According to ML-DFT-r2SCAN, the (011) surface of Ca2Pd3 in Immm has a γ_surf of 1.0 J/m2.
According to ML-r2SCAN+rVV10, the (10-1) surface of KAlI3 in P21/c has a γ_surf of 0.2 J/m2.
At the ML-r2SCAN+rVV10 level, Cs6Pr3Cu6Te4Au5(110) surface in Pbcm shows a γ_surf of 0.4 J/m2.
According to ML-r2SCAN+rVV10, IrLi2Br6(11-2) surface in C2/m has a γ_surf of 0.2 J/m2.
According to ML-DFT-r2SCAN, BiAlCaSrO6(11-3) surface in Pc has a γ_surf of 1.3 J/m2.
At the ML-r2SCAN+rVV10 level, TlKF4(021) surface in P2_12_12_1 shows a γ_surf of 0.5 J/m2.
According to ML-DFT-r2SCAN, SnSrC(110) surface in Ama2 has a γ_surf of 0.6 J/m2.
According to ML-DFT-r2SCAN, the (116) surface of NaPd2Zn in I4/mmm has a γ_surf of 0.8 J/m2.
According to ML-DFT-PBEsol, the (10-11) surface of CaY3CuSe3Si4 in P63/mmc has a γ_surf of 0.9 J/m2.
According to ML-r2SCAN+U, the (301) surface of Ca3Mn2O6 in I4/mmm has a γ_surf of 1.1 J/m2.
According to ML-r2SCAN+rVV10, the (111) surface of KNa3In2As2 in P4/mmm has a γ_surf of 0.4 J/m2.
According to ML-r2SCAN+rVV10, the (11-1) surface of Rb3GdCl6 in C2 has a γ_surf of 0.2 J/m2.